Properties predicted by machine learning (not first-principles results)

Y<sub>2</sub>Nb<sub>3</sub>Ge<sub>4</sub> (space group P2<sub>1</sub>/c, #14) | ML-DFT-r2SCAN | plasma energy ħω_p (r2SCAN): 2.3 eV
CdP2 (space group P43212), Li on Cd's site | an ML model of the study of a defect (r2SCAN, against HSE06's band edges) (remark: further charges may be stable) | E<sub>form</sub> (mid-gap Fermi level, growth conditions favoring the defect): 0.3 eV
YSc<sub>2</sub>Be<sub>2</sub>Si<sub>7</sub>Pd<sub>4</sub> (space group I4/mmm, #139) | ML-DFT-r2SCAN | bulk elastic modulus: 129 GPa
Sn(100)–Hf-terminated HfB<sub>2</sub>(0001) interface | ML-r2SCAN+rVV10 (remark: this method failed a lab check) | work of interfacial separation per unit area: 3.3 J m⁻²
Sc3TaN4 (space group R-3m) | ML-DFT-r2SCAN | shear modulus μ: 183 GPa
Bi2In2Te5 (space group P-3m1), (0001) surface | ML-DFT-r2SCAN | surface energy per unit area: 0.1 J m⁻²
(201) Cr<sub>4</sub>Se<sub>3</sub>As<sub>2</sub> surface (space group C2/m, #12) | ML-DFT-r2SCAN | surface energy per unit area: 0.7 J m⁻²
Y<sub>2</sub>Fe<sub>17</sub>N<sub>3</sub> (space group P-1, #2), neutral nitrogen-site vacancy, N-rich limit | ML-DFT-r2SCAN | E<sub>f</sub>: 1.9 eV
(110) tetrafluorosilane surface (space group I-43m, #217) | ML-DFT-r2SCAN | VBM depth below vacuum: 10.3 eV
W<sub>87</sub>Ta<sub>13</sub> amorphous alloy | ML-DFT-r2SCAN (remark: a learned potential made the glass; the modulus is about 15% above a fully relaxed glass's) | E-modulus: 220 GPa
cubic GaAs(111)A/orthorhombic PdP<sub>2</sub>O<sub>6</sub>(210) | ML-r2SCAN+rVV10 with HSE06 band edges | ΔE<sub>v</sub> (GaAs relative to PdP<sub>2</sub>O<sub>6</sub>): 1.4 eV
a-Te<sub>39</sub>Ge<sub>32</sub>Se<sub>29</sub> | ML-DFT-r2SCAN (remark: a learned potential made the glass) | total dielectric constant (electronic + ionic): 17